{"compound": "R-3m PdCoO2(0001) on R-3m Sb2Te3(0001)", "method": "ML-r²SCAN+rVV10", "remark": "this method failed a lab check", "work of separation [J/m²]": 2.51}
{"compound": "K3Rb9P4O16", "space_group": "C2221", "method": "ML-r2SCAN meta-GGA", "remark": "without LO-TO splitting", "highest zone-center phonon frequency [cm-1]": 1059}
{"compound": "Sr11Au3Al4", "space_group": "Fm-3m", "system": "(Al_Au + Au_Al) defect complex, charge: 0", "method": "ML-r2SCAN meta-GGA", "energy to exchange two nearby atoms [eV]": 0.55}
{"compound": "(21-32)-oriented Zr5Ga3N surface", "space_group": "P63/mcm", "method": "ML-r2SCAN meta-GGA", "work function [eV]": 3.65}
{"compound": "CrCo13Pd2Ga4", "space_group": "P4/m", "system": "neutral gallium vacancy, Ga-rich", "method": "ML-r2SCAN meta-GGA", "formation energy [eV]": 2.18}
{"compound": "non-crystalline Al/Ta-doped SiO₂ (6 cation % Al and 6 cation % Ta)", "method": "an ML model of a learned potential", "density [g/cm³]": 2.49}
{"compound": "ML ZrS3 contacted by ZrSiTe", "method": "ML-r²SCAN+rVV10", "unrelaxed work of separation [J/m²]": 0.28}
{"compound": "Ti2GaPF12", "space_group": "P-1", "method": "ML-r2SCAN meta-GGA", "estimated band gap [eV]": 1.88}
{"compound": "CuNbO3", "space_group": "C2/m", "system": "hydrogen interstitial", "method": "ML-r²SCAN with HSE06 band edges", "remark": "further charges may be stable", "transition level above valence band (+1/0) [eV]": 1.69}
{"compound": "Y8CoIn3", "space_group": "P63mc", "method": "ML-r2SCAN meta-GGA", "shear modulus [GPa]": 32.3}
{"compound": "TiPtCuZn", "space_group": "F-43m", "system": "neutral titanium vacancy, Ti-rich", "method": "ML-r2SCAN meta-GGA", "formation energy [eV]": 1.68}
{"compound": "Ag3(NO3)2", "space_group": "P-1", "system": "evaluated at temperature T = 300 K", "method": "ML-r²SCAN+rVV10", "isotopically pure lattice thermal conductivity [W/(m K)]": 0.75}
{"compound": "Ca2Y2O5", "space_group": "Cmce", "system": "oxygen self-interstitial", "method": "ML-r²SCAN with HSE06 band edges", "remark": "further charges may be stable", "transition level above valence band (+1/0) [eV]": 0.57}
{"compound": "RbCu2Au3", "space_group": "R3m", "method": "ML-r2SCAN meta-GGA", "phonon-limited resistivity at 300 K [μΩ cm]": 14.2}
{"compound": "AlGeP", "space_group": "P3m1", "system": "oxygen atom occupying a phosphorus lattice site, defect formation energy minimized over growth conditions", "method": "ML-r²SCAN with HSE06 band edges", "remark": "further charges may be stable", "formation energy with Fermi level in mid gap [eV]": 2.47}
{"compound": "In0.4375Al0.5625As0.5Sb0.5/InGaAs (In content 75%) interface, coherently strained to (001)-oriented In0.75Al0.25As", "method": "ML-HSE06 with spin–orbit coupling", "remark": "this method failed a lab check", "hole barrier from the first layer into the second [eV]": 0.20}